Output of a DFT surrogate for materials that may not exist (not first-principles results)

Ba3Zn9Al2 (space group R3m) by ML-r2SCAN → small-sphere absorption in water over the 400–700 nm range 14.4 μm²/μm³
trigonal U3Zr9Hf2 (space group #164) by ML-r2SCAN → small-sphere absorption in water over the 400–700 nm range 12.9 μm²/μm³